A fitted model's guesses (not calculations).

| compound | symmetry | system | method | remark | result |
|---|---|---|---|---|---|
| K$_{6}$Li$_{2}$MnW$_{6}$S$_{24}$·12H$_{2}$O | R-3m, rhombohedral | - | ML-r2SCAN+U+rVV10 | - | elastic shear modulus 9.1 GPa |
| amorphous N89B11 oxynitride with 51% N | - | - | ML-r2SCAN | a learned potential made the glass | low-frequency dielectric constant 6.14 |
| 1L GeS supported on Rh (110) | - | - | ML-r2SCAN+rVV10 with HSE06 band edges | this method failed a lab check | barrier height Φ$_{Bn}$ 0.98 eV |
| Li$_{2}$Mg$_{2}$Si$_{5}$O$_{13}$ | P-1, triclinic | - | ML-r2SCAN | - | ion-clamped dielectric constant (r²SCAN) 2.47 |
| CoMn on an a-SiO$_{2}$ substrate | - | - | ML-r2SCAN | a learned potential made the glass | rigid work of separation 1.13 J/m² |
| AgMg (110) bonded to orthorhombic perovskite-structured NaTaO$_{3}$ (010) | - | - | ML-r2SCAN+rVV10 with HSE06 band edges | - | barrier height Φ$_{Bn}$ 0.15 eV |
| Sc$_{3}$GaSn$_{2}$ | P6/mmm, hexagonal | - | ML-r2SCAN, quasi-harmonic to first order | - | r²SCAN orientation-averaged coefficient of linear thermal expansion at 300 K 13.0 ppm/°C |
| Rb3ZrS3 | C2/m | Rb and S on each other's sites, charge: 0 | ML-r2SCAN+rVV10 | - | total energy change on exchanging the positions of two nearby atoms 3.53 eV |
| InAlSb (12.5% In)/In$_{0.25}$Al$_{0.625}$Ga$_{0.125}$Sb heterojunction, strained to InP$_{0.625}$Sb$_{0.375}$ (001) | - | - | ML-HSE06+SOC | this method failed a lab check | conduction band step from the first layer to the second layer 0.00 eV |
| Tl (0001) bonded to CrB-structured NbB (010) | - | - | ML-r2SCAN+rVV10 | this method failed a lab check | W$_{sep}$ 2.22 J/m² |
| P4/nmm LaCuOS(102) on F-43m CdS(110) | - | - | ML-r2SCAN+rVV10 with HSE06 band edges | - | valence band step from the substrate to the film 1.15 eV |
| Nb$_{6}$Ru$_{5}$Pt | C2/m, monoclinic | - | ML-r2SCAN | - | incompressibility 248 GPa |
| Mg$_{4}$TeH$_{2}$O$_{6}$ | R-3m, rhombohedral | - | ML-r2SCAN+U+rVV10 | - | incompressibility 75 GPa |
| Li(110) on Sc-ended ScB2(11−21) (aluminium diboride structure) | - | - | ML-r2SCAN+rVV10 | this method failed a lab check | W$_{sep}$ 1.52 J/m² |
| Sb$_{2}$Te$_{3}$ (0001) (R-3m)/Sr$_{3}$SiO (001) (Pnma) interface, fit 2 | - | - | ML-r2SCAN+rVV10 | this method failed a lab check | W$_{sep}$ 0.95 J/m² |
| Pa-3 ZnSe2(100) on F-43m YPtSb(100), fit 3 | - | - | ML-r2SCAN+rVV10 with HSE06 band edges | - | valence band step from the substrate to the film -0.89 eV |
| Cu$_{2}$HfTe$_{2}$Se | C2/m, monoclinic | Zn$_\text{Hf}$, under the most favorable growth conditions for the defect | ML-r2SCAN with HSE06 band edges | further charges may be stable | formation energy with the Fermi level at midgap 1.16 eV |
| amorphous Ta82P9Te9 | - | - | ML-r2SCAN | a learned potential made the glass | ρ 14.67 g/cm³ |
| RbBaCrH6 | F-43m | interstitial Cr | ML-HSE06 | further charges may be stable | (0/+) defect level above the top of the valence band 3.18 eV |
| MgCd$_{2}$ZnSe$_{4}$ | I-4, tetragonal | (110) face | an ML model of the study of adsorption in HSE06 (starting from r2SCAN's structures) | - | CO adsorption energy (HSE06) -0.40 eV |
| C$_{14}$F$_{16}$PdN$_{6}$S$_{2}$ | Cmc2$_{1}$, orthorhombic | (150) face | ML-r2SCAN+rVV10 | - | E$_{surf}$ 0.12 J/m² |
| Re (0001) bonded to SiO$_{2}$ (100) (rutile type) | - | - | ML-r2SCAN+rVV10 | this method failed a lab check | W$_{sep}$ 0.57 J/m² |
| CoSi (100) (P2$_{1}$3)/CaZn$_{2}$P$_{2}$ (0001) (P-3m1) | - | - | ML-r2SCAN+rVV10 with HSE06 band edges | this method failed a lab check | barrier height Φ$_{Bn}$ 0.92 eV |
| AuInCS$_{4}$ | Imma, orthorhombic | - | ML-HSE06 | - | predicted E$_{g}$ 1.08 eV |